Estimates, from a fitted model

# ML-estimated volume per atom [Å³]; ML-estimated bulk modulus B [GPa]; ML-estimated Young's modulus [GPa]; ML-estimated energy of formation [eV/atom]; ML-estimated Debye characteristic temperature [K]
HoScSi (holmium scandium silicide) 22.4 76 131 -0.78 350
Sr2Nb8O21 (strontium niobium oxide) 13.15 160 121 -3.00 390
RbTbSe2O6 17.33 32 44.3 -2.00 250
BHCl2 19.95 7.7 11.4 -0.77 190
YNBr 21.3 37 60 -1.89 240
Cs2SnBr3Cl3 33.4 11 14.1 -1.63 120
Cs2La3O8 (cesium lanthanum oxide) 18.34 68 79 -2.64 280
C4F10AlAgN2Cl (space group P-1, No. 2) 14.45 15 18.3 -1.64 220